Surrogate-model predictions

Q: What does ML-predicted r2SCAN give for Ti migration by the interstitial mechanism in SiC (space group P63mc) (4H, charge 0)?
A: The long-range migration barrier is 2.66 eV.